Neural-network predictions for materials that may not exist

Calculations on the interface of GaN with In₀.₀₆₂₅Al₀.₆₂₅Ga₀.₃₁₂₅N, coherently strained to (10−10)-oriented GaN with ML-HSE06 + SOC (remark: this method failed a lab check) yield an electron barrier from the first layer into the second of 0.4 eV. Calculations on V₄GdKO₁₂ (P2₁) with ML-r²SCAN and HSE06 yield an electronic permittivity of 3.4.